# Estimates from a network trained on simulations for known or invented materials (not calculations)

Task: estimate the ML-r2SCAN result for v_Si^{0} in LiMgPdSn-type CoFeVSi (Si-rich).
Answer: defect formation enthalpy ΔHf 3.48 eV

Q: What does ML-r2SCAN+U give for V_Rh^{0} in hexagonal RhP3O9 (P-6c2) (Rh-rich)?
A: The defect formation enthalpy ΔHf is 6.66 eV.

Q: What does ML-r2SCAN give for V_As^{0} in tetragonal dysprosium nickel arsenide (DyNi4As2) (P42/mnm) (As-rich)?
A: The defect formation enthalpy ΔHf is 3.29 eV.

Task: estimate the ML-r2SCAN+rVV10 result for V_Br^{0} in trigonal cesium bismuth bromide (Cs3Bi2Br10) (P-3m1) (Br-rich).
Answer: defect formation enthalpy ΔHf 0.27 eV

Task: estimate the ML-r2SCAN result for V_Hf^{0} in monoclinic Cu3HfO10P2 (P21/m) (Hf-rich).
Answer: defect formation enthalpy ΔHf 15.11 eV

Task: estimate the ML-r2SCAN result for a neutral O vacancy in V8CO4 (P-4m2) (O-rich).
Answer: defect formation enthalpy ΔHf 4.43 eV

Q: What does ML-r2SCAN+rVV10 give for V_O^{0} in monoclinic ScSb3O6 (P21/m) (O-rich)?
A: The defect formation enthalpy ΔHf is 3.40 eV.

Task: estimate the ML-r2SCAN result for V_Y^{0} in monoclinic lanthanum cerium yttrium nitride (LaCe3Y2N6) (C2/m) (Y-rich).
Answer: defect formation enthalpy ΔHf 4.77 eV

Task: estimate the ML-r2SCAN+rVV10 result for a neutral Ag vacancy in BaAgN (P63/mmc) (Ag-rich).
Answer: defect formation enthalpy ΔHf 0.30 eV

Q: What does ML-r2SCAN+rVV10 give for V_S^{0} in tetragonal AlBiSCl4 (I-4) (S-rich)?
A: The defect formation enthalpy ΔHf is 2.04 eV.

Q: What does ML-r2SCAN+rVV10 give for V_Te^{0} in monoclinic GaSr3NaPAsTe2 (P21/c) (Te-rich)?
A: The defect formation enthalpy ΔHf is 4.46 eV.

Task: estimate the ML-r2SCAN result for V_Ti^{0} in orthorhombic Ti3SiB5 (Cmcm) (Ti-rich).
Answer: defect formation enthalpy ΔHf 3.94 eV

Task: estimate the ML-r2SCAN result for V_B^{0} in tetragonal CuBTe2 (I-42d) (B-rich).
Answer: defect formation enthalpy ΔHf 0.08 eV

Task: estimate the ML-r2SCAN result for a neutral P vacancy in Ba2Cu2AsPO (P63/mmc) (P-rich).
Answer: defect formation enthalpy ΔHf 2.00 eV

Task: estimate the ML-r2SCAN result for V_In^{0} in tetragonal Li3Mg2In3 intermetallic (P-4m2) (In-rich).
Answer: defect formation enthalpy ΔHf 0.95 eV

Q: What does ML-r2SCAN give for a neutral O vacancy in Na4Al3Ge3O12I (P-43n) (O-rich)?
A: The defect formation enthalpy ΔHf is 4.29 eV.

Task: estimate the ML-r2SCAN result for a neutral N vacancy in Sr3La2UN6 (C2/m) (N-rich).
Answer: defect formation enthalpy ΔHf 2.69 eV

Task: estimate the ML-r2SCAN result for V_N^{0} in hexagonal gold titanium nitride (AuTi4N3) (P63/mmc) (N-rich).
Answer: defect formation enthalpy ΔHf 3.45 eV

Q: What does ML-r2SCAN give for a neutral O vacancy in Cs2NaAsO4 (P21/m) (O-rich)?
A: The defect formation enthalpy ΔHf is 3.03 eV.

Q: What does ML-r2SCAN give for V_Se^{0} in monoclinic Sc2Ca3SiSe4 (C2/m) (Se-rich)?
A: The defect formation enthalpy ΔHf is 4.63 eV.

Q: What does ML-r2SCAN+U give for a neutral O vacancy in RbTiO(AsO4) (Pna21) (O-rich)?
A: The defect formation enthalpy ΔHf is 2.33 eV.

Task: estimate the ML-r2SCAN result for a neutral Br vacancy in Na3Te2Br (R-3c) (Br-rich).
Answer: defect formation enthalpy ΔHf 3.86 eV

Q: What does ML-r2SCAN give for a neutral Sc vacancy in Sc2InS4 (C2/m) (Sc-rich)?
A: The defect formation enthalpy ΔHf is 7.08 eV.

Task: estimate the ML-r2SCAN+rVV10 result for V_Te^{0} in rhombohedral sodium bismuth telluride (NaBiTe2) (R-3m) (Te-rich).
Answer: defect formation enthalpy ΔHf 2.22 eV

Q: What does ML-r2SCAN give for V_N^{0} in monoclinic magnesium indium nitride (Mg2InN) (C2/m) (N-rich)?
A: The defect formation enthalpy ΔHf is 2.21 eV.

Task: estimate the ML-r2SCAN result for V_Pd^{0} in monoclinic sodium palladium rhodium oxide (Na4Pd3RhO8) (C2/m) (Pd-rich).
Answer: defect formation enthalpy ΔHf 1.49 eV

Q: What does ML-r2SCAN give for V_C^{0} in orthorhombic NdBCTe (Cmce) (C-rich)?
A: The defect formation enthalpy ΔHf is 3.03 eV.

Q: What does ML-r2SCAN+rVV10 give for V_Ag^{0} in tetragonal In2AgAsTe2 (I-4m2) (Ag-rich)?
A: The defect formation enthalpy ΔHf is 0.31 eV.

Task: estimate the ML-r2SCAN result for a neutral N vacancy in LiCa2Mg3NpN6 (I4/mmm) (N-rich).
Answer: defect formation enthalpy ΔHf 1.21 eV

Task: estimate the ML-r2SCAN result for V_N^{0} in monoclinic La2N2At (C2/c) (N-rich).
Answer: defect formation enthalpy ΔHf 0.81 eV

Task: estimate the ML-r2SCAN+rVV10 result for V_S^{0} in orthorhombic Ag2GeTeS2 (Imm2) (S-rich).
Answer: defect formation enthalpy ΔHf 1.29 eV

Task: estimate the ML-r2SCAN+rVV10 result for V_Te^{0} in orthorhombic strontium beryllium telluride (Sr2Be10Te7) (Imm2) (Te-rich).
Answer: defect formation enthalpy ΔHf 3.31 eV